README: all listed values are machine-learned estimates of what the stated method would give and should not be cited as calculations or measurements. Some random noise has been added.

For Co at an interstitial site where Gd5Si3 meets Si(111) (remark: an idealized interface), surrogate r2SCAN gives the dopant segregation energy as -2.0 eV.
With surrogate r2SCAN, the bulk-to-interface segregation energy for the F_i defect at the junction of Ni2Ge (Co2Si type) and Ge(110) (remark: an idealized interface) is -0.8 eV.
For the complex formed when Nb at an interstitial site joins a cluster of one Be substituted next to a vacancy in Ge, the surrogate HSE06 capture energy (drop in energy on adding one neutral interstitial to the neutral cluster) is 3.3 eV.
For In(101) on MoC(10-11) (tungsten carbide structure) with 5.5e14 atoms/cm² of S where the two meet (remark: not checked against measurements), the separation energy per unit area (after relaxation, impurity kept on the side that minimizes the energy) at the surrogate r2SCAN level of theory is 0.8 J/m2.
Next is a pair of adjacent defects in SiGe comprising Ag occupying one Si site and a single Ru interstitial, where surrogate HSE06 puts the pairing energy (isolated neutral defects minus neutral pair, positive if bound) at about 1.5 eV.
[surrogate HSE06] The defect-pair binding energy (all species neutral, positive for attraction) for a pair of adjacent defects in monolayer MoS2 comprising an added Mo atom on top of the layer and an adsorbed B atom is 1.7 eV.
As for a single S interstitial with Cr at an interstitial site as its nearest neighbour in germanium, the defect binding energy (pair and separate parts all uncharged, positive means bound) with surrogate HSE06 comes out at 1.4 eV.
The binding energy (drop in energy from two distant neutral defects to one neutral pair) obtained with surrogate HSE06 for a pair of adjacent defects in Si comprising Pd at a site normally held by Si and Na on the Si sublattice is 1.6 eV.
For a defect pair in Ge with substitutional Ag next to a single F interstitial, the defect-pair binding energy (all species neutral, positive for attraction) at the surrogate HSE06 level of theory is 0.6 eV.
The value we adopt for the surrogate r2SCAN+rVV10 relaxed interfacial work of separation of Pd(111) on Si2N2O(110) (sinoite structure) with 1.2e15 S atoms per square centimetre trapped beneath the film (remark: this method failed its lab check) is 1.2 J/m2.
Modelling an extra F atom between lattice sites in the interfacial region of V3Si/Si(110) (remark: an idealized interface) with surrogate r2SCAN, one finds that the interfacial segregation energy (energy at the preferred interface site, taking the semiconductor interior as zero) is about -1.4 eV.
The surrogate r2SCAN prediction for the best-site segregation energy of a single Cu interstitial at the junction of amorphous Y0.8Ta0.2O1.7 and SiGe3(001) (remark: an idealized interface; a learned potential made the glass) is -0.68 eV.
With surrogate r2SCAN+rVV10, the film-substrate work of separation (including relaxation, with the impurity remaining on the surface where it is more stable) for the In(101)/Ta-ended Ta2N(0001) (ε-Fe2N structure) boundary decorated with Zr at 8.3 atoms per nm² (remark: this method has passed no lab check, and failed one on pairs that react) is 2.92 J/m2.
